In place of calculations or measurements, all entries below give a machine-learned model's estimate of what the named method would yield. Some random noise has been added.

The value we adopt for the ML-predicted r2SCAN segregation energy of the a-Dy2O3/SiGe(100) heterointerface hosting zinc on the Si sublattice (remark: an idealized interface; a learned potential made the glass) is -0.1 eV.
When interstitial zirconium sitting between the La (fcc) film and the Si(111) surface (remark: an idealized interface) is treated with ML-predicted r2SCAN, the interface segregation energy (referenced to the dopant inside the semiconductor, negative if the best interface site attracts it) is -1.98 eV.
System: the Sc3RuC4 (relaxed from COD 4302610)/Si(110) heterointerface hosting bismuth at a site normally held by Si (remark: an idealized interface); functional: ML-predicted r2SCAN; best-site segregation energy: -1.6 eV.
In ML-predicted r2SCAN, the segregation energy per atom (most stable interface position minus a position inside the semiconductor) associated with a single germanium atom replacing Si at the a-Ga0.9Al0.1O1.5/Si(100) interface (remark: an idealized interface; a learned potential made the glass) is -0.3 eV.
What does ML-predicted r2SCAN give for the segregation energy (best interface site versus semiconductor bulk, negative values favour pile-up) of the S_Si substitutional defect placed at the ScSi-on-Si(111) interface (remark: an idealized interface)? -2.7 eV.
The best-site segregation energy for interstitial chromium where ScNi2Ga meets Si(111) (remark: an idealized interface), according to ML-predicted r2SCAN, is -2.0 eV.
